All results below come from a machine-learned surrogate that estimates what the named method would give; none is a calculation or measurement. Some random noise has been added.

In the case of one Mo atom in an interstitial position placed at the Hf-on-Si(110) interface (remark: an idealized interface), the best-site segregation energy from ML-r2SCAN is -2.19 eV.
ML-r2SCAN | an interstitial vanadium atom at the plane of contact between VN and Si(001) (remark: an idealized interface) | interfacial segregation energy (energy at the preferred interface site, taking the semiconductor interior as zero) | about -1.6 eV
Turning to the Pt_i defect where Gd3Si5 meets SiGe(110) (remark: an idealized interface), the ML-r2SCAN interfacial dopant segregation energy amounts to about -2.9 eV.
At the ML-r2SCAN level, the interfacial dopant segregation energy for the Al_Si substitutional defect at the Si(001) face beneath a layer of CuTe (remark: an idealized interface) is about -1.5 eV.
The value we adopt for the ML-r2SCAN interface segregation energy (lowest-energy interface site minus semiconductor bulk site) of a single Cu interstitial at the junction of TiC and Si(111) (remark: an idealized interface) is -1.7 eV.
Density functional theory with ML-r2SCAN puts the segregation energy (final minus initial energy as the dopant leaves the semiconductor interior for the best interface site) for Zr at an interstitial site placed at the Ga-on-SiGe(001) interface (remark: an idealized interface) at -2.0 eV.
ML-r2SCAN interfacial segregation energy (energy at the preferred interface site, taking the semiconductor interior as zero) for In at a site normally held by Si at the interface that Si(001) forms with amorphous Ta0.9Nb0.1O2.5 (remark: an idealized interface; a learned potential made the glass): -0.1 eV.
ML-r2SCAN predicts the minimum segregation energy (interface minus semiconductor interior, at the most favourable site) for an extra Mo atom between lattice sites at the junction of Sr5Si3 and SiGe(001) (remark: an idealized interface) to be -1.1 eV.
Within the ML-r2SCAN approximation, the dopant segregation energy for the Be-on-Ge substitution at the Ge(001) face beneath a layer of Pd (remark: an idealized interface) takes the value -1.0 eV.
Method: ML-r2SCAN; property: segregation energy per atom (most stable interface position minus a position inside the semiconductor); structure: one Ti atom in an interstitial position at the interface of Si(001) with an overlayer of amorphous TaYO4 (remark: an idealized interface; a learned potential made the glass); value: -0.5 eV.
